- tetragonal TaPd2Ir in P4/mmm, (110) surface plane: ML-r2SCAN meta-GGA specific surface energy 2.44 J m⁻²
- orthorhombic V2Rh5Zn5 in Pmmm: ML-r2SCAN meta-GGA E_f -0.41 eV per atom
- Zn0.8125Cd0.1875S0.125Te0.875–Mg0.8125Zn0.1875Se heterointerface on InAs(110): ML-HSE06 + spin-orbit coupling (remark: this method failed a lab check) valence band step from Zn0.1875Mg0.8125Se to Zn0.8125Cd0.1875S0.125Te0.875 1.40 eV
- delafossite YbAgO2: ML-G0W0 with spin-orbit coupling estimated bandgap 3.20 eV